These calculated values have been blurred a little, so none is exact

Crystal; Symmetry; Case; Theory; Remark; Result
o-HfO2; Pca21; complex of the Y_Hf substitutional defect and the Sc-on-Hf substitution at nearest-neighbour separation; approximate HSE06; the host may rearrange around Sc_Hf–Y_Hf(0); 0/-2 thermodynamic level (from VBM) 0.97 eV
hexagonal GaN; -; As on N's site next to Cd on Ga's site; approximate HSE06; As_N–Cd_Ga can rearrange into a lower defect; energy of the +1/0 transition above the valence band top 0.37 eV
α-quartz SiO2; -; C_O-Ga_Si pair; approximate HSE06; C_O–Ga_Si can rearrange into a lower defect; E(0/-1) − E_VBM 4.45 eV